The numbers that follow are not calculations or measurements: all are machine-learned estimates of what the specified method would give. Some random noise has been added.

Result for Be on Si's site next to Re on Si's site in zinc-blende SiGe (F-43m, an ordered alloy), ML-hybrid DFT (HSE06) level, binding energy (positive if they attract) (between neutral defects): 0.3 eV.
In the ML-hybrid DFT (HSE06) description of a complex of Pd in an interstitial position and Te on a lattice site in Si, the E_b (positive if bound) for neutral defects is 0.5 eV.
Evaluating the interstitial binding energy (relative to the existing neutral cluster and a distant neutral interstitial, positive if bound) for Pd at an interstitial site held at a single Bi2V defect in elemental silicon with ML-hybrid DFT (HSE06) gives about 2.29 eV.
Q: What is the ML-hybrid DFT (HSE06) pairing energy (positive = bound) for neutral defects for a zirconium–niobium defect pair (Zr_{Si}–Nb_{i}) in zinc-blende Si0.5Ge0.5 (ordered arrangement of the alloy atoms)? A: 1.57 eV.
Applied to the Ga2Se2V complex in α-germanium, ML-hybrid DFT (HSE06) gives the cluster binding energy (isolated neutral vacancy and dopants minus the neutral cluster) as about 5.48 eV.
The pair binding energy (positive means attraction) for neutral pair from neutral constituents that ML-hybrid DFT (HSE06) assigns to the Au–Sc complex (AuSi–ScSi) in diamond cubic Si is 1.5 eV.
For the (Znᵢ–Pt_{Ge}) defect complex in zinc-blende Si₀.₅Ge₀.₅ (F4̄3m, alloy in an ordered configuration), ML-hybrid DFT (HSE06) gives the binding energy (neutral defects, positive means attraction) as 2.3 eV.
ML-hybrid DFT (HSE06) | the defect in diamond-cubic germanium (Fd-3m) made by adding a single Ag interstitial to a vacancy decorated with one P on adjacent substitutional sites | sequential binding energy (energy with which the preformed neutral cluster holds one further neutral interstitial) | about 4.1 eV
For reference, the ML-hybrid DFT (HSE06) E_bind (neutral defects, positive = bound) for Ag on Ge's site next to As on Ge's site in zinc-blende SiGe (F-43m, an ordered alloy) is 1.0 eV.
For a gold interstitial defect paired with a substitutional ruthenium atom in silicon (Si), the ML-hybrid DFT (HSE06) pair binding energy (energy released on pairing) for neutral defects is 2.25 eV.
The ML-hybrid DFT (HSE06) total cluster binding energy for a dopant-vacancy complex of composition BiZn3V in Ge (germanium) (remark: all defects neutral) is about 5.06 eV.
Our ML-hybrid DFT (HSE06) estimate of the incremental interstitial binding energy for a cluster of two N substituted next to a vacancy in diamond-cubic germanium (Fd-3m) with an extra F atom between lattice sites attached (remark: all defects neutral) is 2.2 eV.
For the binding energy (positive if they attract) (between neutral defects) of substitutional tungsten next to interstitial nickel in germanium (Ge), ML-hybrid DFT (HSE06) yields 1.39 eV.
Modelling Se(Si)-B(Si) in zinc blende SiGe (an ordered alloy) with ML-hybrid DFT (HSE06), one finds that the E_b (neutral defects, > 0 is attractive) is 1.5 eV.
For the InB3V complex in diamond cubic Si (Fd-3m), we find the ML-hybrid DFT (HSE06) overall cluster binding energy (all species neutral, positive when more stable than the fully separated parts) to be about 3.34 eV.
